crystalline CuNbN2 on amorphous HfO2 with 4.5 O/nm² between them; ML-DFT-r2SCAN (remark: a learned potential made the glass); unrelaxed work of separation: 3.72 J/m²
HfOs deposited on amorphous Al<sub>2</sub>O<sub>3</sub>, with 4.5 interfacial O atoms per nm²; ML-DFT-r2SCAN (remark: a learned potential made the glass); unrelaxed work of separation: 3.42 J/m²
crystalline TaC deposited on amorphous Al<sub>2</sub>O<sub>3</sub>, with 2 interfacial O atoms per nm²; ML-DFT-r2SCAN (remark: a learned potential made the glass); unrelaxed work of separation: 3.17 J/m²
Ti<sub>3</sub>Sb deposited on amorphous Al<sub>2</sub>O<sub>3</sub>, with 4.5 interfacial O atoms per nm²; ML-DFT-r2SCAN (remark: a learned potential made the glass); unrelaxed work of separation: 2.36 J/m²
Ag<sub>3</sub>Ru deposited on amorphous Al<sub>2</sub>O<sub>3</sub>; ML-DFT-r2SCAN (remark: a learned potential made the glass); unrelaxed work of separation: 0.57 J/m²
AgPt on amorphous HfO2; ML-DFT-r2SCAN (remark: a learned potential made the glass); unrelaxed work of separation: 0.93 J/m²
crystalline RuN deposited on amorphous HfSiO<sub>4</sub>; ML-DFT-r2SCAN (remark: a learned potential made the glass); unrelaxed work of separation: 1.01 J/m²
Ga<sub>3</sub>Pt deposited on amorphous SiO<sub>2</sub>; ML-DFT-r2SCAN (remark: a learned potential made the glass); unrelaxed work of separation: 0.14 J/m²
In<sub>3</sub>Ba deposited on amorphous HfO<sub>2</sub>; ML-DFT-r2SCAN (remark: a learned potential made the glass); unrelaxed work of separation: 1.53 J/m²
WSi deposited on amorphous HfSiO<sub>4</sub>; ML-DFT-r2SCAN (remark: a learned potential made the glass); unrelaxed work of separation: 0.78 J/m²
crystalline TiYC<sub>2</sub> deposited on amorphous Al<sub>2</sub>O<sub>3</sub>; ML-DFT-r2SCAN (remark: a learned potential made the glass); unrelaxed work of separation: 3.46 J/m²
crystalline Ti<sub>3</sub>YN<sub>4</sub> deposited on amorphous HfO<sub>2</sub>; ML-DFT-r2SCAN (remark: a learned potential made the glass); unrelaxed work of separation: 1.99 J/m²
largely disordered LuTi deposited on amorphous HfSiO<sub>4</sub>, with 2 interfacial O atoms per nm²; ML-DFT-r2SCAN (remark: a learned potential made the glass); unrelaxed work of separation: 3.65 J/m²
TaZr on amorphous HfO2; ML-DFT-r2SCAN (remark: a learned potential made the glass); unrelaxed work of separation: 3.48 J/m²
Ta<sub>3</sub>Cr deposited on amorphous Al<sub>2</sub>O<sub>3</sub>, with 7 interfacial O atoms per nm²; ML-DFT-r2SCAN (remark: a learned potential made the glass); unrelaxed work of separation: 2.02 J/m²
Pd3Mn on amorphous ZrO2; ML-DFT-r2SCAN (remark: a learned potential made the glass); unrelaxed work of separation: 1.30 J/m²
IrV on amorphous ZrO2; ML-DFT-r2SCAN (remark: a learned potential made the glass); unrelaxed work of separation: 3.32 J/m²
crystalline HfTaN<sub>2</sub> deposited on amorphous SiO<sub>2</sub>; ML-DFT-r2SCAN (remark: a learned potential made the glass); unrelaxed work of separation: 0.62 J/m²
Be<sub>3</sub>Hf deposited on amorphous Al<sub>2</sub>O<sub>3</sub>; ML-DFT-r2SCAN (remark: a learned potential made the glass); unrelaxed work of separation: 3.06 J/m²
HfLa deposited on amorphous ZrO<sub>2</sub>; ML-DFT-r2SCAN (remark: a learned potential made the glass); unrelaxed work of separation: 3.64 J/m²
Bi<sub>3</sub>Ba deposited on amorphous SiO<sub>2</sub>; ML-DFT-r2SCAN (remark: a learned potential made the glass); unrelaxed work of separation: 0.92 J/m²
Fe<sub>3</sub>Zr deposited on amorphous ZrO<sub>2</sub>; ML-DFT-r2SCAN (remark: a learned potential made the glass); unrelaxed work of separation: 3.42 J/m²
crystalline NbAlN<sub>2</sub> deposited on amorphous HfO<sub>2</sub>; ML-DFT-r2SCAN (remark: a learned potential made the glass); unrelaxed work of separation: 2.95 J/m²
Cd<sub>3</sub>Lu deposited on amorphous ZrO<sub>2</sub>; ML-DFT-r2SCAN (remark: a learned potential made the glass); unrelaxed work of separation: 2.15 J/m²
RuY deposited on amorphous SiO<sub>2</sub>; ML-DFT-r2SCAN (remark: a learned potential made the glass); unrelaxed work of separation: 2.14 J/m²
crystalline Zr<sub>3</sub>Au deposited on amorphous HfO<sub>2</sub>; ML-DFT-r2SCAN (remark: a learned potential made the glass); unrelaxed work of separation: 3.64 J/m²
BiLa on amorphous HfSiO4; ML-DFT-r2SCAN (remark: a learned potential made the glass); unrelaxed work of separation: 1.54 J/m²
crystalline Os<sub>3</sub>Si deposited on amorphous Al<sub>2</sub>O<sub>3</sub>, with 2 interfacial O atoms per nm²; ML-DFT-r2SCAN (remark: a learned potential made the glass); unrelaxed work of separation: 1.53 J/m²
W<sub>3</sub>Ru deposited on amorphous HfSiO<sub>4</sub>; ML-DFT-r2SCAN (remark: a learned potential made the glass); unrelaxed work of separation: 1.64 J/m²
AuCa on amorphous HfO2; ML-DFT-r2SCAN (remark: a learned potential made the glass); unrelaxed work of separation: 2.30 J/m²
crystalline Hf<sub>3</sub>AlN<sub>4</sub> deposited on amorphous ZrO<sub>2</sub>, with 4.5 interfacial O atoms per nm²; ML-DFT-r2SCAN (remark: a learned potential made the glass); unrelaxed work of separation: 5.53 J/m²
CuTa deposited on amorphous ZrO<sub>2</sub>; ML-DFT-r2SCAN (remark: a learned potential made the glass); unrelaxed work of separation: 2.15 J/m²